Neural-network predictions for possibly hypothetical materials:

Ce$_2$O(PO$_4$)$_2$ [Cmce], neutral vacant O site, O-rich conditions; ML-r2SCAN meta-GGA; defect formation enthalpy ΔH$_f$: 3.12 eV